compound & space group & method & effective mass of electrons [m0] \\
\hline
LuSc6BO12 & P1 & ML-r2SCAN & 3.1 \\
BaZr2O4 & I41/a & ML-r2SCAN+U & 1.21 \\
Li2InI3 & Cmcm & ML-r2SCAN & 0.50 \\
Cd$_{3}$Ag$_{4}$I$_{2}$Cl$_{8}$ & No. 4 & ML-r2SCAN+rVV10 & 0.34 \\
Ca$_{2}$Ti$_{2}$O$_{5}$Br$_{2}$ & No. 4 & ML-r2SCAN+rVV10 & 1.68 \\
K$_{3}$In$_{2}$RhO$_{6}$ & No. 12 & ML-r2SCAN & 0.57 \\
KLiTeCl$_{6}$ & No. 149 & ML-r2SCAN+rVV10 & 2.03 \\
Mg$_{5}$O$_{4}$S & No. 71 & ML-r2SCAN+rVV10 & 0.38 \\
Sr$_{6}$N$_{3}$HI$_{2}$ & No. 164 & ML-r2SCAN+rVV10 & 0.83 \\
Ac$_{2}$NiMnO$_{6}$ & No. 225 & ML-r2SCAN+U & 0.74 \\
TlLa$_{2}$NiO$_{6}$ & No. 14 & ML-r2SCAN+U & 1.29 \\
Cs$_{3}$Ca$_{5}$MgBi$_{3}$Br$_{24}$ & No. 149 & ML-r2SCAN+rVV10 & 1.87 \\
BaCaSeH$_{2}$ & No. 99 & ML-r2SCAN+rVV10 & 0.51 \\
Zn$_{2}$O(SeO$_{4}$) & No. 15 & ML-r2SCAN & 0.37 \\
Ti$_{2}$O$_{3}$F$_{2}$ & No. 65 & ML-r2SCAN+U+rVV10 & 1.26 \\
NaLiPaSe3 & P21/m & ML-r2SCAN+rVV10 & 16.7 \\
Y$_{2}$WO$_{6}$ & No. 15 & ML-r2SCAN & 6.9 \\
SrTiNbVO$_{8}$ & No. 1 & ML-r2SCAN, without spin-orbit coupling, over all directions & 2.18 \\
C$_{20}$H$_{14}$F$_{2}$N$_{2}$ & No. 14 & ML-r2SCAN+rVV10 & 4.6 \\
ScAlTe3 & Pnma & ML-r2SCAN+rVV10 & 1.04 \\
AuI$_{7}$ & No. 2 & ML-r2SCAN+rVV10 & 0.62 \\
Ba$_{9}$Nb$_{5}$V$_{10}$Pb$_{6}$O$_{45}$ & No. 8 & ML-r2SCAN+U & 4.0 \\
Se21H14FLiO & Fd-3 & ML-r2SCAN+rVV10 & 1.27 \\
Ba$_{4}$NiPtO$_{8}$ & No. 147 & ML-r2SCAN+U & 9.4 \\
Na$_{8}$Be$_{2}$Nb$_{3}$P$_{3}$N$_{14}$ & No. 174 & ML-r2SCAN & 1.30 \\
AlRuF$_{6}$ & No. 148 & ML-r2SCAN & 23.7 \\
KLi$_{2}$AcP$_{2}$ & No. 164 & ML-r2SCAN+rVV10 & 0.68 \\
Cd$_{3}$S$_{2}$BrCl & No. 56 & ML-r2SCAN+rVV10 & 0.240 \\
CaCuV$_{4}$O$_{12}$ & No. 142 & ML-r2SCAN & 15.3 \\
SrCrReO$_{6}$ & No. 149 & ML-r2SCAN+U & 2.71 \\
ordered Cs$_{0.4}$Rb$_{0.6}$Sc$_{2}$CuS$_{4}$ & No. 9 & ML-r2SCAN & 1.21 \\
C7H9NO6S & F222 & ML-r2SCAN+rVV10 & 5.6 \\